Estimates from a network trained on simulations for known or invented materials

the interface between TiAl(101) and HfSiO4(100) (zircon type) was studied in ML-r2SCAN+rVV10 (remark: this method failed a lab check), where its work of interfacial separation per unit area equals 1.21 J/m^2.

Within ML-HSE, silver manganese bromide (Ag2MnBr6) [Pnnm, #58] is found to have a predicted band gap of 0.00 eV.

Within ML-r²SCAN, Ta2Nb2Cu9Ag3Se4S12 [P-4m2, #115] is found to have an average electron effective mass of 1.23 m₀.

A (100)-oriented surface of SrSiN2 [Pna2_1, #33] was studied in ML-r²SCAN, where its E_vac − E_VBM equals 2.88 eV.

Within ML-r²SCAN, Ba18Ag3PdN2 [P42/mcm] is found to have a formation enthalpy of -0.23 eV atom⁻¹.

Within ML-r2SCAN, quasi-harmonic to first order, V4GeC2 [Cmcm, #63] is found to have a mean linear thermal expansion coefficient at 300 K from r2SCAN of 7.3 ×10⁻⁶ K⁻¹.

A (101)-oriented surface of Na-Pt-Ag-Sn compound Na3PtAg2Sn3 [Pnma, #62] was studied in ML-r²SCAN, where its surface energy per unit area equals 0.51 J/m^2.

monolayer ZrSe2 on ZrSiTe was studied in ML-r2SCAN+rVV10, where its unrelaxed work of adhesion equals 0.27 J/m^2.